Crystal, Method, Remark, Modulus of elasticity [GPa]
amorphous La39Al38Hf23 oxide, ML-r2SCAN+rVV10, a learned potential made the glass, 105
melt-quenched amorphous 26.6La2O3·51.9SiO2·21.5HfO2, ML-r2SCAN+rVV10, a learned potential made the glass, 84
melt-quenched amorphous Li43C57 (ρ = 2.380 g/cm³), ML-r2SCAN+rVV10, a learned potential made the glass, 151
melt-quenched amorphous Si0.65Mg0.23B0.12O1.12N0.393, ML-r2SCAN+rVV10, a learned potential made the glass, 106
amorphous In81Hf19 oxide, ML-r2SCAN+rVV10, a learned potential made the glass, 113
amorphous Fe69Co19B5P7, ML-r2SCAN, a learned potential made the glass; the modulus is about 15% above a fully relaxed glass's, 151
amorphous La46Y44Pb10 oxide, ML-r2SCAN+rVV10, a learned potential made the glass, 81
melt-quenched amorphous B0.55Zr0.25Si0.2O1.255N0.314, ML-r2SCAN+rVV10, a learned potential made the glass, 77